{"formula": "amorphous (Sc2O3)0.405(La2O3)0.319(SiO2)0.276", "xc": "ML-r2SCAN", "remark": "a learned potential made the glass", "formation energy [eV/atom]": -3.47}
{"formula": "Cd4Fe2Se4I5", "sg": "I4/m", "xc": "ML-r2SCAN+rVV10 and HSE06", "electronic permittivity": 5.60}
{"formula": "Ga15SbN16", "sg": "Im-3m", "xc": "ML-r2SCAN", "energy of formation [eV/atom]": -0.07}
{"formula": "KRuBr3", "sg": "C2/m", "xc": "ML-r2SCAN+U+rVV10", "mean electron mass [m_e]": 2.33}
{"formula": "amorphous Si92Mg8 oxynitride with 34% N", "xc": "ML-r2SCAN", "remark": "a learned potential made the glass", "formation energy [eV/atom]": -2.18}
{"formula": "amorphous Ge5Si8Te49Se38 (at.%)", "xc": "ML-r2SCAN+rVV10", "remark": "a learned potential made the glass", "density [g/cm³]": 4.84}
{"formula": "LuTh2CN2", "sg": "P-3m1", "case": "(01-12) facet", "xc": "an ML model of the study of adsorption in HSE06 (starting from r2SCAN's structures)", "adsorption energy of CO by HSE06 [eV]": -1.92}
{"formula": "Li2ZnSnTe3Se", "sg": "P1", "xc": "ML-HSE06", "energy of formation [eV/atom]": -0.73}
{"formula": "LaMgAsO", "sg": "P4/nmm", "xc": "ML-r2SCAN", "electronic permittivity by r2SCAN": 7.22}
{"formula": "SiTe2O6", "sg": "P4/mmm", "xc": "ML-r2SCAN and r2SCAN+rVV10", "electronic permittivity": 4.01}
{"formula": "Li3FeO3", "sg": "Pnma", "xc": "ML-r2SCANh", "remark": "without LO-TO splitting", "top optical phonon [cm-1]": 746}
{"formula": "NiAl2", "sg": "Immm", "case": "(101) facet", "xc": "ML-r2SCAN+rVV10", "surface energy [J/m2]": 1.74}
{"formula": "CdZnO2", "sg": "P-4m2", "case": "Nb_Zn defect", "xc": "ML-r2SCAN+rVV10 with HSE06 band edges", "remark": "further charges may be stable", "transition level above valence band (+1/0) [eV]": 1.56}
{"formula": "TiCrCuAl", "sg": "F-43m", "xc": "ML-r2SCAN", "estimated band gap [eV]": 0.00}
{"formula": "Bi6HfO8(PO4)2", "sg": "C2", "case": "Nb_Hf defect", "xc": "ML-HSE06", "remark": "further charges may be stable", "transition level above valence band (+1/0) [eV]": 3.26}
{"formula": "Sc8Ge4Se15S5", "sg": "C2/m", "xc": "ML-r2SCAN+rVV10", "mean electron mass [m_e]": 0.66}
{"formula": "SiGeF6", "sg": "P2/c", "case": "(010) facet", "xc": "ML-r2SCAN", "ionization energy [eV]": 8.68}
{"formula": "Fm-3m ZrO2(110) on Pnma SnSe(100)", "xc": "ML-r2SCAN+rVV10 with HSE06 band edges", "valence offset (film less substrate) [eV]": -2.81}
{"formula": "Ni4Pt3", "sg": "I4/mmm", "xc": "ML-r2SCAN", "bulk modulus [GPa]": 230}
{"formula": "La3MgIn12", "sg": "P4/mmm", "xc": "ML-r2SCAN", "plasma frequency [eV]": 4.93}
{"formula": "CoAl (110) on Sr-terminated SrMoO3 (001)", "xc": "ML-r2SCAN+rVV10", "remark": "this method failed a lab check", "work of separation [J/m²]": 1.29}
{"formula": "La3AuO6", "sg": "P-1", "xc": "ML-r2SCAN", "electronic permittivity": 4.74}
{"formula": "AcCoRh2", "sg": "R-3m", "case": "(01-12) surface", "xc": "ML-PBEsol", "surface energy [J/m2]": 1.54}
{"formula": "Sr2SbO3F", "sg": "C222_1", "xc": "ML-r2SCAN", "mean electron mass [m_e]": 1.07}
{"formula": "ZnAg2Si2O2", "sg": "R-3m", "case": "(10-14) surface", "xc": "ML-r2SCAN", "work function [eV]": 4.62}
{"formula": "ScNi2/c-BN (110) interface", "xc": "ML-r2SCAN", "interface energy [J/m²]": 3.14}
{"formula": "Bi (0001) on ZnWO4 (010)", "xc": "ML-r2SCAN+rVV10 with HSE06 band edges", "electron barrier [eV]": 0.69}
{"formula": "Na5Ge4", "sg": "C2/m", "case": "Na–Ge antisite pair, charge: 0", "xc": "ML-r2SCAN", "energy to exchange two nearby atoms [eV]": 1.26}
{"formula": "Sr5Ta12CoRuO30", "sg": "P312", "case": "(10-10) facet", "xc": "ML-r2SCAN", "surface energy [J/m2]": 1.26}
{"formula": "La3ScInGa", "sg": "Ibam", "xc": "ML-r2SCAN", "plasma frequency [eV]": 2.14}
{"formula": "ScNi2Si2", "sg": "I4/mmm", "case": "(114) facet", "xc": "ML-r2SCAN", "work function [eV]": 4.28}
{"formula": "Hg0.1875Zn0.8125Se/AlAs on GaAs(001)", "xc": "ML-HSE06 with spin–orbit coupling", "remark": "this method failed a lab check", "electron barrier from the first layer into the second [eV]": 0.53}